Machine-learning estimates, not calculations

Calculations on the complex formed by W at the Ga position and Ca at the Ga position in GaN with ML-hybrid DFT (HSE06) (remark: shallow levels aren't counted) yield a donor ionization energy (0/+1) of 0.82 eV.
Calculations on the complex formed by I at the Si position and Ga at the C position in 4H-SiC with ML-hybrid DFT (HSE06) (remark: shallow levels aren't counted) yield a (-1/0) acceptor level below the conduction band of 0.23 eV.
Calculations on interstitial F next to interstitial Zr in monoclinic ZrO2 (space group P21/c) with ML-predicted hybrid DFT (HSE06) (remark: shallow levels aren't counted) yield a donor ionization energy (0/+1) of 0.76 eV.
With surrogate hybrid DFT (HSE06), we obtain for La on Ge's site next to Sn on Ge's site in diamond-cubic Ge (space group Fd-3m) (remark: shallow levels aren't counted) a (-1/0) acceptor level below the conduction band of 0.39 eV.
Calculations on the complex formed by Si at the In position and Be at the In position in bixbyite In2O3 (space group Ia-3) with ML-predicted hybrid DFT (HSE06) (remark: shallow levels aren't counted) yield a (+1/+2) double donor level below the conduction band of 1.71 eV.
With ML-hybrid DFT (HSE06), we obtain for the complex formed by substitutional As and substitutional Ag in Si (remark: shallow levels aren't counted) a (-1/0) acceptor level below the conduction band of 0.31 eV.
With estimated hybrid DFT (HSE06), we obtain for the complex formed by interstitial Sn and Fe at the Sn position in tetragonal SnO (remark: shallow levels aren't counted) a (0/+2) transition level below the conduction band of 0.1 eV.
Calculations on the complex formed by interstitial N and Sc at the Hf position in monoclinic HfZrO4 (space group Pc) (an ordered alloy) with ML-hybrid DFT (HSE06) (remark: shallow levels aren't counted) yield a (+1/+2) double donor level below the conduction band of 4.09 eV.
With ML-estimated hybrid DFT (HSE06), we obtain for Ba on Hf's site next to a vacancy of O in HfO2 (space group Pca21) (remark: shallow levels aren't counted) a (-4/-2) transition level below the conduction band of 0.47 eV.
Calculations on the complex formed by a La vacancy defect and Sn at the La position in hexagonal La2O3 (space group P-3m1) with ML-hybrid DFT (HSE06) (remark: shallow levels aren't counted) yield a (-6/-4) transition level below the conduction band of 0.07 eV.
Calculations on In on W's site next to O on S's site in 2H-WS2 (space group P63/mmc) with ML-hybrid DFT (HSE06) (remark: shallow levels aren't counted) yield a (-2/-1) double acceptor level below the conduction band of 0.94 eV.
With ML-hybrid DFT (HSE06), we obtain for S on N's site next to interstitial K in wurtzite AlN (space group P63mc) (remark: shallow levels aren't counted) a (+1/+2) double donor level below the conduction band of 1 eV.
With estimated hybrid DFT (HSE06), we obtain for the complex formed by interstitial H and P at the Mg position in MgO (remark: shallow levels aren't counted) a (-1/0) acceptor level below the conduction band of 0.98 eV.
Calculations on a vacancy of Hf next to a vacancy of Hf in HfSiO4 (space group I41/amd) with ML-predicted hybrid DFT (HSE06) (remark: shallow levels aren't counted) yield a (-8/-4) transition level below the conduction band of 4.28 eV.
Calculations on the complex formed by Sc at the Si position and Sc at the Si position in zinc-blende SiGe (an ordered alloy) with estimated hybrid DFT (HSE06) (remark: shallow levels aren't counted) yield a (-2/-1) double acceptor level below the conduction band of 0.87 eV.
Calculations on C on O's site next to Mo on Al's site in rhombohedral LaAlO3 (space group R-3c) with ML-predicted hybrid DFT (HSE06) (remark: shallow levels aren't counted) yield a (+2/+3) triple donor level below the conduction band of 3.15 eV.
With surrogate hybrid DFT (HSE06), we obtain for the complex formed by Re at the Mo position and Ca at the Mo position in 2H-MoS2 (space group P63/mmc) (remark: shallow levels aren't counted) a (-1/0) acceptor level below the conduction band of 1.23 eV.
With ML-estimated hybrid DFT (HSE06), we obtain for the complex formed by Zn at the Ga position and K at the Ga position in GaAs (remark: shallow levels aren't counted) a (-1/0) acceptor level below the conduction band of 1.17 eV.
With ML-predicted hybrid DFT (HSE06), we obtain for the complex formed by P at the W position and N at the Se position in 2H-WSe2 (remark: shallow levels aren't counted) a (-1/0) acceptor level below the conduction band of 0.83 eV.
With ML-estimated hybrid DFT (HSE06), we obtain for C on O's site next to Ti on Sn's site in rutile SnO2 (space group P42/mnm) (remark: shallow levels aren't counted) a (-1/+2) transition level below the conduction band of 0.05 eV.
With surrogate hybrid DFT (HSE06), we obtain for the complex formed by interstitial vanadium and interstitial O in quartz (SiO2) (space group P3221) (remark: shallow levels aren't counted) a (-1/0) acceptor level below the conduction band of 3.18 eV.
With ML-predicted hybrid DFT (HSE06), we obtain for the complex formed by interstitial Li and interstitial Be in alpha-Al2O3 (remark: shallow levels aren't counted) a (+1/+3) transition level below the conduction band of 2.8 eV.
Calculations on the complex formed by W at the B position and In at the B position in h-BN (space group P63/mmc) with surrogate hybrid DFT (HSE06) (remark: shallow levels aren't counted) yield a donor ionization energy (0/+1) of 1.98 eV.
With ML-estimated hybrid DFT (HSE06), we obtain for the complex formed by Sn at the Ti position and Li at the Ti position in anatase (TiO2) (remark: shallow levels aren't counted) a (-1/0) acceptor level below the conduction band of 2.32 eV.